Estimated by a model fitted to DFT

Compound; Theory; W_sep [J/m²]
orthorhombic IrGe(011)/hexagonal AuSn(101̄0) junction; ML-r2SCAN+rVV10; 2.14